ML-HSE06 + SOC gives the junction between In0.5Ga0.5As0.5625P0.4375 and In0.625Al0.375As0.125P0.875 (substrate: GaAs(001)) (remark: this method failed a lab check) a CBO (In0.625Al0.375As0.125P0.875 relative to In0.5Ga0.5As0.5625P0.4375) of 0.42 eV.
ML-r2SCAN predicts that Al4Ba2Mg3Rh [P2/m, monoclinic] has a predicted Eg of 0.00 eV.
ML-r2SCAN gives AlCo5Ru2 (031) [Pbam, orthorhombic] a γ_surf of 2.28 J m⁻².
ML-r2SCAN+rVV10 predicts that the FeCl2 homobilayer (remark: this method failed a lab check) has a work of separation of 0.207 J m⁻².
ML-r2SCAN+rVV10 gives Cd2Ge3Ti2 [R-3m, rhombohedral] a shear modulus μ of 33.6 GPa.
ML-r2SCAN+rVV10 gives the neutral As vacancy (VAs) in Al8As16GeSn3Zn4 [I-4, tetragonal] (under arsenic-rich conditions) a defect formation enthalpy ΔHf of 2.81 eV.
ML-r2SCAN+rVV10 with HSE06 band edges predicts that the GeO2(101) (rutile structure)–Nb(110) interface has a ΦBn of 0.37 eV.
an ML model of a dielectric-dependent hybrid + SOC gives the junction between YInO3 and YGaO3 (substrate: K0.5Na0.5TaO3(001)) (remark: this method failed a lab check) a VBO (YInO3 relative to YGaO3) of 0.29 eV.